A fitted model's guesses for real and hypothetical materials (not calculations):

hexagonal Ta2GaB in P63/mmc, hexagonal was studied in ML-DFT (r2SCAN), where its E_form equals -0.52 eV per atom.

triclinic Sr3NdMn2W2O12 in P1, triclinic was studied in ML-r²SCAN+U and HSE06, where its ε(0) equals 24.7.

an orthorhombic SnS(100)/cubic BeS(110) stack was studied in ML-r²SCAN+rVV10 (remark: this method failed a lab check), where its ideal work of separation (W_sep) equals 0.26 J/m2.

Within ML-DFT (r2SCAN), Li4TlBiO6 in C2 is found to have a hole effective mass m_p* of 2.55 mₑ.

Ta2MoGa in P4/mmm was studied in ML-DFT (r2SCAN), where its predicted energy gap equals 0.00 eV.

Within ML-r²SCAN+rVV10, monoclinic bismuth oxyfluoride (BiOF) in P21/m, monoclinic is found to have an E_form of -1.95 eV per atom.

tetragonal Hf4ScGe3 in I4/mcm, tetragonal was studied in ML-DFT (r2SCAN), where its E_form equals -0.74 eV per atom.

melt-quenched amorphous (ZnO)0.41(MgO)0.35(SiO2)0.24 was studied in ML-r²SCAN+rVV10 (remark: a learned potential made the glass), where its per-atom formation energy equals -2.46 eV per atom.

Within ML-DFT (r2SCAN), orthorhombic La3Os in Pnma, orthorhombic is found to have a bulk modulus B of 40.3 GPa.

Within ML-DFT (r2SCAN), amorphous Si42Hf38Al20 oxynitride with 7% N (remark: a learned potential made the glass) is found to have a static dielectric constant ε_0 of 9.6.

melt-quenched amorphous P0.56Ba0.37Si0.07O0.76N0.76 was studied in ML-r²SCAN+rVV10 (remark: a learned potential made the glass), where its per-atom formation energy equals -1.98 eV per atom.

1L-ZrSe2/TaSe2 was studied in ML-r²SCAN+rVV10 with HSE06 band edges (remark: this method failed a lab check), where its electron Schottky barrier equals 0.64 eV.

1L-InSe/TiN(100) was studied in ML-r²SCAN+rVV10, where its unrelaxed work of separation W_sep equals 0.60 J/m2.

a tetragonal ZnSnAs2(110)/α-Zn2SiO4(11-20) stack was studied in ML-r²SCAN+rVV10 (remark: this method failed a lab check), where its ideal work of separation (W_sep) equals 1.04 J/m2.

Interstitial indium (In_i) in perovskite SmInO3 (in the growth that favours it most) was studied in ML-r²SCAN with HSE06 band edges (remark: further charges may be stable), where its energy of defect formation with the Fermi level at the gap centre equals 3.43 eV.

Within ML-hybrid DFT (HSE06), monoclinic barium pyrocarbonate (BaC2O5) in C2/c, monoclinic is found to have an ε_∞ of 2.38.